# Neural-network predictions for materials that may not exist (not simulated directly)

Formula & Symmetry & Functional & Highest longitudinal piezoelectric constant e [C/m2] \\
\hline
La2O10RbTaTi2 & P1 & ML-r2SCAN and HSE06 & 1.53 \\
F19Ge2Rb7 & P3_121 & ML-r2SCAN and HSE06 & 0.08 \\